Compound & Symmetry & Method & Enthalpy of formation [eV/atom] \\
\hline
IrVNb$_{2}$ & #131 & ML-r2SCAN & -0.5 \\